Machine-learning estimates, not calculations

| compound | theory | remark | result |
|---|---|---|---|
| cubic SrPd2(100) grown on cubic SrTiO3(100) | ML-predicted r2SCAN+rVV10 | this method failed a lab check: work of separation | work of separation (WoS) 1.8 J/m2 |
| Pnma LaYO3(001) on R-3m B6As(10-11) | ML-predicted r2SCAN+rVV10 | - | work of separation (WoS) 2 J/m2 |
| rhombohedral SrCN2(01-12) grown on monoclinic LaTaO4(001) | ML-predicted r2SCAN+rVV10 | - | work of separation (WoS) 1.4 J/m2 |
| Ta(110) coating on TaSi2(10−11) (C40 structure) | ML-predicted r2SCAN+rVV10 | this method has passed no lab check, and failed one on pairs that react | interfacial cleavage energy 4.3 J/m2 |
| cubic Au(110) grown on tetragonal ThSiO4(110) | ML-predicted r2SCAN+rVV10 | this method failed a lab check: work of separation | work of separation (WoS) 0.8 J/m2 |
| Zr(0001) coating on Mo2N(101) (anti-anatase structure) | ML-predicted r2SCAN+rVV10 | this method has passed no lab check, and failed one on pairs that react | interfacial cleavage energy 4.8 J/m2 |
| cubic VTc(110) grown on TaN(10-10) [P-62m] | ML-predicted r2SCAN+rVV10 | - | work of separation (WoS) 4.6 J/m2 |
| Tl(0001) coating on MgF2(100) (rutile structure) | ML-predicted r2SCAN+rVV10 | this method failed a lab check: a work of adhesion's change between two substrates | interfacial cleavage energy 0.3 J/m2 |
| rhombohedral Mo3Te4(10-11) grown on hexagonal Ti(0001) | ML-predicted r2SCAN+rVV10 | - | work of separation (WoS) 2.5 J/m2 |
| rhombohedral RbTbSe2(0001) grown on tetragonal Ba2ZrS4(001) | ML-predicted r2SCAN+rVV10 | - | work of separation (WoS) 0.3 J/m2 |
| cubic NdTe(100) grown on cubic BN(100) | ML-predicted r2SCAN+rVV10 | this method failed a lab check: work of separation | work of separation (WoS) 2 J/m2 |
| hexagonal Ti3Al(20-21) grown on cubic Ni(111) | ML-predicted r2SCAN+rVV10 | - | work of separation (WoS) 5 J/m2 |
| Pb(001) on TiAl-ended Ti3AlC(111) (antiperovskite structure) | ML-predicted r2SCAN+rVV10 | this method has passed no lab check, and failed one on pairs that react | interfacial cleavage energy 2 J/m2 |
| cubic FeNi3(111) grown on rhombohedral NaHF2(01-12) | ML-predicted r2SCAN+rVV10 | this method failed a lab check: work of separation | work of separation (WoS) 0.4 J/m2 |
| Pnma Pt2Ge3(100) on P63/mmc Zn(10-10) | ML-predicted r2SCAN+rVV10 | - | work of separation (WoS) 2.2 J/m2 |
| Cu(111) on PbF2(110) (fluorite structure) | ML-predicted r2SCAN+rVV10 | this method failed a lab check: a work of adhesion's change between two substrates | interfacial cleavage energy 0.5 J/m2 |
| Pmn21 WTe2(001) on P-62m Pd2Si(10-10) | ML-predicted r2SCAN+rVV10 | - | work of separation (WoS) 1.3 J/m2 |
| tetragonal Sn(101) grown on hexagonal CdSe(10-10) | ML-predicted r2SCAN+rVV10 | this method failed a lab check: work of separation | work of separation (WoS) 0.6 J/m2 |
| cubic HgPo(100) grown on hexagonal PtSn(10-10) | ML-predicted r2SCAN+rVV10 | - | work of separation (WoS) 1.3 J/m2 |
| Ru(0001) on MgWO4(−111) (wolframite structure) | ML-predicted r2SCAN+rVV10 | this method failed a lab check: a work of adhesion's change between two substrates | interfacial cleavage energy 1.3 J/m2 |
| hexagonal WN(0001) grown on cubic Co2MnSn(100) | ML-predicted r2SCAN+rVV10 | - | work of separation (WoS) 5.6 J/m2 |
| monoclinic MoO2(10-1) grown on cubic ScAl3(111) | ML-predicted r2SCAN+rVV10 | - | work of separation (WoS) 2.8 J/m2 |
| cubic NdCd(110) grown on tetragonal BaNb4O6(100) | ML-predicted r2SCAN+rVV10 | - | work of separation (WoS) 2.3 J/m2 |
| cubic BaNbO3(100) grown on orthorhombic LaYO3(001) | ML-predicted r2SCAN+rVV10 | this method failed a lab check: work of separation | work of separation (WoS) 1.6 J/m2 |